the β-Al₁.₂₅In₀.₅Ga₀.₂₅O₃–β-Al₁.₅Ga₀.₅O₃ heterointerface, strained to β-Al₁.₂₅Ga₀.₇₅O₃ (001) was studied in an ML model of a dielectric-dependent hybrid+SOC (remark: this method failed a lab check), where its valence-band edge of β-Al₁.₂₅In₀.₅Ga₀.₂₅O₃ above that of β-Al₁.₅Ga₀.₅O₃ equals 0.34 eV.
monoclinic Sr₂Zn₃Cu₃O₈ (Cc, No. 9) was studied in ML-DFT (r2SCAN), where its mh* equals 2.23 m_0.
cubic Ni₂CoNbO₆ (Fm-3m, No. 225) was studied in ML-r2SCAN+U, where its static dielectric constant ε0 equals 21.1.
Cd2SiS4 (I-42m) was studied in ML-DFT (r2SCAN), where its electronic part of the relative permittivity (εel) equals 4.89.
Within ML-HSEsol, orthorhombic BeAl₃N₃Se (Pmn2₁, No. 31) is found to have an electronic part of the relative permittivity (εel) of 4.59.
SrMnWO6 (P2/c) (at 300 K) was studied in ML-r2SCAN+U, where its κ_lat without phonon-isotope scattering equals 4.2 W/m-K.
Within ML-DFT (r2SCAN), the (311) surface of YCu4Au (F-43m) is found to have a surface formation energy of 1.56 J m-2.
Within ML-RPBE, the (221) tetragonal Sc₄Ni₃Sn surface (P4/mmm, No. 123) is found to have an E_ads(N) from RPBE of -1.75 eV.
The (130) surface of Mo2TiVO6 (Ima2) was studied in ML-r2SCAN+U, where its surface formation energy equals 1.51 J m-2.
monoclinic Ca₄SbI₅ (C2/m, No. 12) was studied in ML-r2SCAN+rVV10, where its estimated band gap equals 1.72 eV.
Rb3YSc2Se6 (C2/m) was studied in ML-hybrid DFT (HSE06), where its electronic part of the relative permittivity (εel) equals 5.22.
orthorhombic Ca₃GeS₄ (Pmm2, No. 25) (at T = 300 K) was studied in ML-r2SCAN+rVV10, where its κ_lat without phonon-isotope scattering equals 3.4 W/m-K.
the In₀.₅Ga₀.₅As₀.₇₅Sb₀.₂₅–In₀.₁₂₅Al₀.₆₈₇₅Ga₀.₁₈₇₅As₀.₆₈₇₅Sb₀.₃₁₂₅ heterointerface, strained to InP (001) was studied in ML-HSE06+SOC (remark: this method failed a lab check), where its valence-band edge of In₀.₅Ga₀.₅As₀.₇₅Sb₀.₂₅ above that of In₀.₁₂₅Al₀.₆₈₇₅Ga₀.₁₈₇₅As₀.₆₈₇₅Sb₀.₃₁₂₅ equals 0.33 eV.
Within ML-DFT (r2SCAN), amorphous Sr37P10Se45Ga8 (remark: a learned potential made the glass) is found to have a static relative permittivity of 14.4.
Within ML-r2SCAN+rVV10, a-Si₀.₆₅K₀.₂₇Na₀.₀₈O₁.₄₇₅ (remark: a learned potential made the glass) is found to have a mass density (ρ) of 2.26 g cm⁻³.
Within ML-DFT (r2SCAN), tetragonal Hf₄MnIn₃ (P4/mmm, No. 123) is found to have a ΔEf of -0.18 eV per atom.